# Learned estimates of DFT results for real and hypothetical materials

When the (010) surface of In3AsS2 (Pmma) is calculated with ML-r2SCAN meta-GGA, the surface energy is 0.4 J/m².
When IrMgIn (C2/m, monoclinic) is calculated with ML-r2SCAN meta-GGA, the plasma frequency is 4.7 eV.
When Sc3MnBeAl6Co2O19 (P-1) is calculated with ML-r²SCAN+U and HSE06, the electronic permittivity is 3.8.
When the neutral P vacancy (V_P) in ZnRuP (Pnma, orthorhombic) (μ_P at the P-rich limit) is calculated with ML-r2SCAN meta-GGA, the defect formation energy is 1.5 eV.
When Ba2PCl (R-3m, rhombohedral) is calculated with ML-r²SCAN+rVV10, the bulk modulus is 31 GPa.
When 52.3Al2O3–34.6La2O3–13.1SiO2 glass (mol%) is calculated with ML-r2SCAN meta-GGA (remark: a learned potential made the glass), the formation energy is -3.4 eV/atom.
When W0.46Si0.37Ca0.17O1.121N0.779 glass is calculated with ML-r²SCAN+rVV10 (remark: a learned potential made the glass), the density is 5.7 g/cm³.
When Mg3Hf2Sr3Ge4O18 (Cc, monoclinic) is calculated with ML-r2SCAN meta-GGA, the predicted band gap is 4.4 eV.